These calculated values have been blurred a little, so none is exact.

With exchange and correlation described by approximate HSE06, the transition level below conduction band (-2/-3) for La on Hf's site next to Ti on Hf's site in HfZrO4 (Pc, an ordered alloy) is 0.39 eV.
Next is a defect pair of a F-on-C substitution and a vanadium-on-Si substitution in 4H-SiC (P6<sub>3</sub>mc), where approximate HSE06 puts the transition level below conduction band (+3/+2) at about 2.92 eV.
Result for Si on Zr's site next to interstitial O in monoclinic ZrO2 (P21/c) (remark: the host may rearrange around Si_Zr–O_i(+2)), approximate HSE06 level, transition level below conduction band (+2/+1): 4.3 eV.
The approximate HSE06 transition level below conduction band (+1/0) for a defect pair of a F-on-O substitution and a Sc-on-Zr substitution in monoclinic ZrO<sub>2</sub> is about 4.46 eV.
The transition level below conduction band (-3/-4) that approximate HSE06 assigns to a defect pair of a C-on-N substitution and an Al vacancy in AlN (remark: C_N–v_Al(-4) may not be converged; C_N–v_Al can rearrange into a lower defect) is 0.64 eV.
The approximate HSE06 result for the transition level below conduction band (0/-1) of B on Si's site next to C on Si's site in 4H-SiC (P63mc) is about 2.19 eV.
The value we adopt for the approximate HSE06 transition level below conduction band (+1/0) of a defect pair of a C-on-Si substitution and a Hf-on-Si substitution in alpha-quartz SiO<sub>2</sub> (remark: C_Si–Hf_Si can rearrange into a lower defect) is 6.43 eV.
Estimated transition level below conduction band (0/-1) for a defect pair of an Y-on-Al substitution and a Zr-on-Al substitution in corundum (Al<sub>2</sub>O<sub>3</sub>) (approximate HSE06): 1.3 eV.
With the approximate HSE06 functional, the transition level below conduction band (0/-1) for a defect pair of antisite Ga on the As sublattice and a Zn-on-Ga substitution in GaAs works out to 1.05 eV.
Density functional theory with approximate HSE06 puts the transition level below conduction band (0/-1) for a defect pair of a S-on-N substitution and an Al vacancy in AlN (remark: S_N–v_Al can rearrange into a lower defect) at about 3.37 eV.
The predicted transition level below conduction band (-2/-3) for a defect pair of a Sc-on-Hf substitution and a Ti-on-Hf substitution in ferroelectric orthorhombic HfO<sub>2</sub>, using approximate HSE06, is about 0.46 eV.
For a defect pair of a Si vacancy and interstitial H in 4H-SiC (P6<sub>3</sub>mc) (remark: v_Si–H_i(+1) can rearrange into a lower defect; v_Si–H_i can rearrange into a lower defect; at or just beyond a band edge in HSE06), the transition level below conduction band (+1/0) expected from approximate HSE06 is 3.08 eV.
